Estimates for ideal, clean interfaces

BaNbO<sub>3</sub>(100) on CaHBr(001) was studied in surrogate r²SCAN+rVV10 (remark: this method failed a lab check: work of separation), where its work of separation equals 0.58 J/m². I-4 Zr3Te(110) on Fm-3m Ir2P(100) was studied in surrogate r²SCAN+rVV10, where its work of separation equals 6.32 J/m².